Surrogate-model predictions

| crystal | space group | system | functional | remark | result |
|---|---|---|---|---|---|
| 3C-SiC | - | Ag–Zn complex (Ag_Si–Zn_C) | ML-HSE06 hybrid DFT | shallow levels aren't counted | transition level below conduction band (0/-1) 1.25 eV |
| ferroelectric orthorhombic HfO2 | - | Lu–Sc complex (Lu_Hf–Sc_Hf) | ML-estimated HSE06 hybrid DFT | shallow levels aren't counted | transition level below conduction band (+2/+1) 5.67 eV |
| cubic CdTe | - | I–Be complex (I_Te–Be_i) | surrogate HSE06 hybrid DFT | shallow levels aren't counted | transition level below conduction band (+3/+1) 0.5 eV |
| diamond cubic Si | Fd-3m | Bi–Re complex (Bi_Si–Re_Si) | ML-estimated HSE06 hybrid DFT | shallow levels aren't counted | transition level below conduction band (+2/+1) 0.6 eV |
| wurtzite GaN | P63mc | S on N's site next to interstitial vanadium (V, which isn't a vacancy) | surrogate HSE06 hybrid DFT | shallow levels aren't counted | transition level below conduction band (+3/+2) 1.72 eV |
| O4 Si1 Zr1 | I41/amd | Be–N complex (Be_Zr–N_O) | ML-estimated HSE06 hybrid DFT | shallow levels aren't counted | transition level below conduction band (+5/+3) 5.95 eV |
| alpha-Al2O3 | R-3c | Li–Ti complex (Li_Al–Ti_Al) | estimated HSE06 hybrid DFT | shallow levels aren't counted | transition level below conduction band (+1/0) 7.29 eV |
| h-BN | P63/mmc | Zn on B's site next to a vacancy of N | surrogate HSE06 hybrid DFT | shallow levels aren't counted | transition level below conduction band (0/-1) 1.21 eV |
| ordered Hf0.5Zr0.5O2 | Pc | Na–F complex (Na_Zr–F_i), an ordered alloy | ML-estimated HSE06 hybrid DFT | shallow levels aren't counted | transition level below conduction band (-2/-4) 3.42 eV |
| monoclinic ZrO2 | P21/c | Mg–vacancy complex (Mg_Zr–v_Zr) | ML-HSE06 hybrid DFT | shallow levels aren't counted | transition level below conduction band (-2/-4) 2.98 eV |
| zinc-blende GaAs | - | F–vacancy complex (F_As–v_As) | ML-predicted HSE06 hybrid DFT | shallow levels aren't counted | transition level below conduction band (+3/+1) 1.15 eV |
| w-AlN | - | As–La complex (As_N–La_Al) | estimated HSE06 hybrid DFT | shallow levels aren't counted | transition level below conduction band (+2/+1) 4.38 eV |
| Hf1 O4 Si1 | I41/amd | Ge–Mn complex (Ge_Si–Mn_Hf) | surrogate HSE06 hybrid DFT | shallow levels aren't counted | transition level below conduction band (0/-1) 4.66 eV |
| CaF2 | Fm-3m | Al on Ca's site next to interstitial Mn | estimated HSE06 hybrid DFT | shallow levels aren't counted | transition level below conduction band (+5/+4) 8.46 eV |
| rhombohedral LaAlO3 | R-3c | Be–N complex (Be_Al–N_O) | ML-HSE06 hybrid DFT | shallow levels aren't counted | transition level below conduction band (+3/+2) 4.25 eV |
| antiferrodistortive SrTiO3 | - | As–As complex (As_O–As_Ti) | ML-predicted HSE06 hybrid DFT | shallow levels aren't counted | transition level below conduction band (+6/+4) 2.02 eV |
| zinc-blende InP | - | B–vacancy complex (B_In–v_P) | ML-HSE06 hybrid DFT | shallow levels aren't counted | transition level below conduction band (0/-1) 0.05 eV |
| 2H-WSe2 | P63/mmc | K on W's site next to Li on W's site | surrogate HSE06 hybrid DFT | shallow levels aren't counted | transition level below conduction band (-2/-3) 0.1 eV |